Estimates for ideal, clean interfaces

bcc Na(100) with a tetragonal Hf$_{2}$Si(001) overlayer by ML-r2SCAN+rVV10 -> work of separation 1.19 J/m²
P63/mmc Zr2InN(10-10) on P-3m1 SiTe2(0001) by ML-r2SCAN+rVV10 -> work of separation 1.53 J/m²
rhombohedral LaAlO$_{3}$(01-12) with a cubic Sr$_{3}$SnO(100) overlayer by ML-r2SCAN+rVV10 (remark: this method failed a lab check: work of separation) -> work of separation 1.35 J/m²
orthorhombic V$_{3}$B$_{4}$(001) with a fluorite-type PtIn$_{2}$(110) overlayer by ML-r2SCAN+rVV10 -> work of separation 2.92 J/m²
D03 LaMg$_{3}$(110) with a tetragonal Nb$_{3}$B$_{2}$(110) overlayer by ML-r2SCAN+rVV10 -> work of separation 3.21 J/m²
cubic V$_{3}$Sn(110) with an orthorhombic Cu$_{2}$SnTe$_{3}$(010) overlayer by ML-r2SCAN+rVV10 -> work of separation 3.37 J/m²
cubic CsBr(110) with a cubic Rb$_{2}$SnCl$_{6}$(100) overlayer by ML-r2SCAN+rVV10 -> work of separation 0.19 J/m²
rhombohedral RbSmO$_{2}$(10-14) with a hexagonal NbB$_{2}$(10-11) overlayer by ML-r2SCAN+rVV10 (remark: this method failed a lab check: work of separation) -> work of separation 0.87 J/m²